ML estimates for known or invented materials (not calculations).

When HfSr3 in Imm2, #44 is calculated with ML-r²SCAN, the absorption of a small sphere in water (400 to 700 nm) is 32.4 μm²/μm³.
When SbCrIn4 in F-43m is calculated with ML-r²SCAN, the absorption of a small sphere in water (400 to 700 nm) is 10.0 μm²/μm³.
We ran ML-r²SCAN on Sc4AuPd12 in Im-3m and found that its absorption of a small sphere in water (400 to 700 nm) is 9.8 μm²/μm³.
When Hf3ZrSc2 in P4/mmm, #123 is calculated with ML-r²SCAN, the absorption of a small sphere in water (400 to 700 nm) is 18.2 μm²/μm³.
We ran ML-r²SCAN on Sc2Cu2Sn in P4/mbm and found that its absorption of a small sphere in water (400 to 700 nm) is 15.8 μm²/μm³.
When Hf8Sn8Sb2As5 in P-6m2 is calculated with ML-r²SCAN, the absorption of a small sphere in water (400 to 700 nm) is 11.2 μm²/μm³.
When HoInSn in Cmcm, #63 is calculated with ML-r2SCAN+rVV10, the absorption of a small sphere in water (400 to 700 nm) is 13.5 μm²/μm³.
When Y5Sc15Cu4Se16 in C2/m, #12 is calculated with ML-r²SCAN, the absorption of a small sphere in water (400 to 700 nm) is 22.6 μm²/μm³.
When HoIrIn in P-62m, #189 is calculated with ML-r²SCAN, the absorption of a small sphere in water (400 to 700 nm) is 15.3 μm²/μm³.
We ran ML-r²SCAN on GaFeAs in Pm, #6 and found that its absorption of a small sphere in water (400 to 700 nm) is 10.7 μm²/μm³.
We ran ML-r²SCAN on LaSc3C2Se2 in P3m1, #156 and found that its absorption of a small sphere in water (400 to 700 nm) is 11.8 μm²/μm³.
We ran ML-r2SCAN+rVV10 on CuTaTe4 in P-3m1, #164 and found that its absorption of a small sphere in water (400 to 700 nm) is 18.2 μm²/μm³.
When Ba2Hf2MgSn4HgPd6 in P4mm is calculated with ML-r²SCAN, the absorption of a small sphere in water (400 to 700 nm) is 20.4 μm²/μm³.
We ran ML-r²SCAN on Sr6Mg6Au5Se3 in P4/mmm, #123 and found that its absorption of a small sphere in water (400 to 700 nm) is 30.2 μm²/μm³.
We ran ML-r²SCAN on La2V4CuSb3 in C222_1, #20 and found that its absorption of a small sphere in water (400 to 700 nm) is 13.5 μm²/μm³.
When Ca2Pd4AuGa3 in P-4m2, #115 is calculated with ML-r²SCAN, the absorption of a small sphere in water (400 to 700 nm) is 28.0 μm²/μm³.
We ran ML-r²SCAN on Mg3Cu4In7 in C2/m, #12 and found that its absorption of a small sphere in water (400 to 700 nm) is 7.80 μm²/μm³.
When Ta6Cd9Ni2Hg3 in C2/m, #12 is calculated with ML-r²SCAN, the absorption of a small sphere in water (400 to 700 nm) is 13.5 μm²/μm³.
We ran ML-r²SCAN on La2Sb3Pt2 in Cmcm, #63 and found that its absorption of a small sphere in water (400 to 700 nm) is 14.9 μm²/μm³.
We ran ML-r²SCAN on MoTiSi4 in C2/m, #12 and found that its absorption of a small sphere in water (400 to 700 nm) is 8.25 μm²/μm³.
When Sc2CrC3 in Pbam, #55 is calculated with ML-r²SCAN, the absorption of a small sphere in water (400 to 700 nm) is 16.4 μm²/μm³.
We ran ML-r²SCAN on VCu in Pmma, #51 and found that its absorption of a small sphere in water (400 to 700 nm) is 11.3 μm²/μm³.
When Nb7V12Co2As8 in P4mm is calculated with ML-r²SCAN, the absorption of a small sphere in water (400 to 700 nm) is 11.8 μm²/μm³.
When Sc4N5 in I4/m, #87 is calculated with ML-r²SCAN, the absorption of a small sphere in water (400 to 700 nm) is 13.7 μm²/μm³.
We ran ML-r²SCAN on BaLaCr2Ge2 in P-3m1 and found that its absorption of a small sphere in water (400 to 700 nm) is 14.7 μm²/μm³.
We ran ML-r²SCAN on Ti4Si2CO in P-3m1, #164 and found that its absorption of a small sphere in water (400 to 700 nm) is 15.3 μm²/μm³.
We ran ML-r²SCAN on Mn3FePt6 in Cm and found that its absorption of a small sphere in water (400 to 700 nm) is 10.8 μm²/μm³.
When Au2Sb in C2/m, #12 is calculated with ML-r²SCAN, the absorption of a small sphere in water (400 to 700 nm) is 13.7 μm²/μm³.
When Y2Ir3Ge in R-3m is calculated with ML-r²SCAN, the absorption of a small sphere in water (400 to 700 nm) is 14.5 μm²/μm³.
When Sc2CdTiMo in P4/mmm, #123 is calculated with ML-r²SCAN, the absorption of a small sphere in water (400 to 700 nm) is 14.4 μm²/μm³.
When Sb5Se in Cm, #8 is calculated with ML-r²SCAN, the absorption of a small sphere in water (400 to 700 nm) is 7.33 μm²/μm³.
We ran ML-r2SCAN+rVV10 on Ga2SnN in P2_1/m, #11 and found that its absorption of a small sphere in water (400 to 700 nm) is 12.5 μm²/μm³.